Ni10Mo3Se8S8 (space group P1) / ML-r²SCAN+rVV10 / bulk modulus: 46 GPa
Ca3TaNb3N8 (space group R-3m) / ML-r2SCAN / bulk modulus: 192 GPa
YSc2MgIr4 (space group R-3m) / ML-r2SCAN / bulk modulus: 164 GPa
cryolite-type sodium hexafluorogallate / ML-r2SCAN / bulk modulus: 55 GPa